ML estimates for possibly hypothetical materials (not calculations).

formula	symmetry	system	method	remark	result
YbSO4	Cmcm	at 300 K	ML-r²SCAN	-	phonon thermal conductivity of the isotopically pure crystal 2.64 W m-1 K-1
Cu3GaTe4	Pmn21	-	ML-r2SCAN+rVV10	-	plasma energy ħω_p 3.25 eV
CuO6W2	R32	-	ML-r²SCAN	-	E_f -1.93 eV atom⁻¹
CdLuNi2(211) surface	Fm-3m	-	ML-RPBE	-	N adsorption energy (RPBE) -0.95 eV
Mn3Te4 homobilayer	-	-	ML-r2SCAN+rVV10	this method failed a lab check	work of adhesion (Wad) 0.505 J/m^2
Ca3Co10In5Ni2Pd	P-62m	-	ML-r²SCAN	-	estimated VBM–CBM gap 0.00 eV
Fm-3m PrH2(111) on P-3m1 CaCd2P2(10-11)	-	-	ML-r2SCAN+rVV10 with HSE06 band edges	this method failed a lab check; 4f levels left out	Ec − EF at the interface 0.35 eV
Si7Ti	P-43m	Ti/Si site exchange, charge: 0	ML-r²SCAN	-	antisite pair formation energy (nearby sites) 2.76 eV